Predictions of a model fitted to DFT (not simulated directly):

crystal; space group; theory; elastic constant (C12) [GPa]
ytterbium scandium nitride (Yb2ScN); P4/nmm; ML-r2SCAN+rVV10; 39
NiCo6Mg3GeO16; P2; ML-r2SCAN+U; 118
intermetallic Ru2CoGa; Fm-3m; ML-DFT-r2SCAN; 194
Pb7Br2F12; P-6; ML-DFT-r2SCAN; 38
C12H16AgBF4P4O2; P-4; ML-r2SCAN+rVV10; 7
intermetallic Sc5Rh4Cu; P4/mmm; ML-DFT-r2SCAN; 95
lanthanum lead antimonide (La5Pb3Sb); P63/mcm; ML-DFT-r2SCAN; 35
ScHf2Zr3; P-62m; ML-DFT-r2SCAN; 60
gallium sulfide (Ga2S5); C2/m; ML-r2SCAN+rVV10; 14
InGe2Te; P-3m1; ML-r2SCAN+rVV10; 29
NiCuGaIn2ZnSr2; R3m; ML-DFT-r2SCAN; 40
intermetallic CaNi4Al8; I4/mmm; ML-DFT-r2SCAN; 55
Al7Fe3O13F; R3c; ML-r2SCAN+U; 139
hafnium aluminum zinc phosphide (Hf8Al12Zn9P3); P3m1; ML-DFT-r2SCAN; 75
niobium tin boride (Nb10Sn6B); P-31m; ML-DFT-r2SCAN; 111
intermetallic Mn23Ga6; Fm-3m; ML-DFT-r2SCAN; 65
Ba2CrSbO; P21/m; ML-r2SCAN+rVV10; 28
CH7CuP9; I4/mmm; ML-r2SCAN+rVV10; 15
intermetallic Ta6Nb5; C2/m; ML-DFT-r2SCAN; 155
hafnium platinum phosphide (HfPt5P2); Immm; ML-DFT-r2SCAN; 167
intermetallic TiRhCu; Imm2; ML-DFT-r2SCAN; 179
BaLaSi4Ni2Pd2; R-3m; ML-r2SCAN+rVV10; 78
magnesium zinc telluride (MgZnTe2); P-4m2; ML-r2SCAN+rVV10; 22
intermetallic La2Hf3Ni2Fe; P4/mmm; ML-DFT-r2SCAN; 61
intermetallic Ba2SrBi2; Ibam; ML-r2SCAN+rVV10; 20
radium strontium plutonium oxide (Ra2SrPuO6); P21/c; ML-r2SCAN+U; 71
intermetallic BaCa3Cu4; P3m1; ML-r2SCAN+rVV10; 25
GeTi2PdO; I4/mcm; ML-DFT-r2SCAN; 136
calcium titanium oxide (Ca2TiO3); Immm; ML-DFT-r2SCAN; 60
Ba2PO3N; Pnma; ML-DFT-r2SCAN; 51
HfTi5In2; I4/mmm; ML-DFT-r2SCAN; 64
GaNbO3; Pnma; ML-r2SCAN+U; 81